Neural-network predictions for known or invented materials:

With ML-r²SCAN+rVV10 with HSE06 band edges, we obtain for F-43m VFeSb(100) on P42/mnm SnO2(100) a valence offset (film less substrate) of 2.66 eV.
Calculations on the Ag2SO4(111) (Fddd)/AlP(111)A (F-43m) interface with ML-r²SCAN+rVV10 with HSE06 band edges yield a valence offset (film less substrate) of -1.83 eV.
Calculations on the LaYO3(100) (Pnma)/Al2O3(0001) (R-3c) interface with ML-r²SCAN+rVV10 with HSE06 band edges yield a valence offset (film less substrate) of 0.71 eV.
Calculations on Fm-3m CaTe(100) on I-42d CdSnP2(110) with ML-r²SCAN+rVV10 with HSE06 band edges yield a valence offset (film less substrate) of 0.05 eV.